These calculated values have been blurred a little, so none is exact

compound  system  functional  remark  migration barrier (along [0 1 0]) [eV]
θ-Al2O3  Zr interstitial with charge +4  approximate r2SCAN  r2SCAN's barrier changed by +0.51 eV from the smaller supercell to the larger, so it may not be converged in the cell's size; In r2SCAN a form with the displaced host atom further from the guest, or the host further rearranged, lies up to 0.3 eV below the lowest compact form  1.74